A fitted model's guesses for materials that may not exist

Task: estimate the ML-r2SCAN+rVV10 and r2SCAN result for molybdenum oxide tetrachloride (No. 79).
Answer: highest electromechanical coupling constant K² (thickness mode) 14.28 %

Q: What does ML-r2SCAN give for Mg8Ni2Au (C2/m)?
A: The transverse contraction ratio is 0.307.

Q: What does ML-r2SCAN shifted to the HSE06 gap give for AgTl2Al3F12 (No. 166)?
A: The refractive index for 589 nm light polarised normal to the c axis is 1.55.

Task: estimate the ML-r2SCAN result for MnTaMoRu (Cmmm).
Answer: imaginary part of the interband dielectric function at 1.25 eV 38.9

Q: What does ML-r2SCAN give for Cs3NaPbO4 (No. 14)?
A: The elastic stiffness C66 is 13.4 GPa.

Q: What does ML-r2SCAN+rVV10 give for Y4MnTe7 (No. 8)?
A: The predicted volume deformation potential of the minimum direct band gap is 3.15 eV.

Q: What does ML-r2SCAN give for Hf4Fe3 (No. 191)?
A: The spin polarisation at the Fermi level is -2 %.

Q: What does ML-r2SCAN give for Ti2Co2Ir2ZnAl (No. 115)?
A: The longitudinal speed of sound is 5.47 km s⁻¹.

Q: What does ML-r2SCAN give for Ta4Pd5Zn (No. 123)?
A: The negative of the ratio of the real to the imaginary part of the permittivity at 633 nm is 0.51.

Task: estimate the ML-r2SCAN result for Hf2TiScN (No. 123).
Answer: resistivity × MFP, worst axis 21.6 ×10⁻¹⁶ Ω m²

Task: estimate the ML-r2SCAN result for ScV6Zr (No. 123).
Answer: energy of the lowest non-ferromagnetic order relative to the ferromagnetic state -136 meV per magnetic atom

Q: What does ML-r2SCAN give for Ca3NiBi3Ge2 (No. 189)?
A: The imaginary part of the interband dielectric function at 3 eV is 13.3.